Estimated by a model fitted to DFT

When an Os (0001) coating on CuAl2-type Ni2B (112) is calculated with ML-predicted r²SCAN+rVV10 (remark: this method has passed no lab check, and failed one on pairs that react), the interface separation energy is 4.82 J/m2.

We ran ML-predicted r²SCAN+rVV10 on tetragonal Mo3B2 (201) covered by hexagonal NiAs (10-10) and found that its work of separation per unit area is 2.59 J/m2.

We ran ML-predicted r²SCAN+rVV10 on P2/c ZnWO4(110) on I41/a BaWO4(101) and found that its work of separation per unit area is 0.75 J/m2.

We ran ML-predicted r²SCAN+rVV10 on tetragonal V8N (100) covered by cubic ScAl3 (100) and found that its work of separation per unit area is 4.2 J/m2.